{"compound": "Al2 Ca3 P4", "space_group": "#15", "system": "nickel on the aluminum site (Ni(Al))", "method": "ML-r2SCAN with HSE06 band edges", "remark": "further charges may be stable", "transition level above valence band (+1/0) [eV]": 0.21}
{"compound": "Ag2 I1 Na4 P1", "space_group": "#38", "system": "Ag and Na on each other's sites, charge: 0", "method": "ML-r2SCAN", "energy to exchange two nearby atoms [eV]": 0.91}
{"compound": "Sb-Ge-Al glass (35 at.% Ge and 21 at.% Al, balance Sb)", "method": "ML-r2SCAN+D3", "remark": "a learned potential made the glass", "predicted gap without tail states [eV]": 1.38}
{"compound": "Ag6 Cd1 S3 Sn3 Sr2 Te9", "space_group": "#2", "system": "tellurium monovacancy (V(Te)), at the defect's most favorable μ limit", "method": "ML-r2SCAN+rVV10 with HSE06 band edges", "remark": "further charges may be stable", "formation energy with Fermi level in mid gap [eV]": 1.11}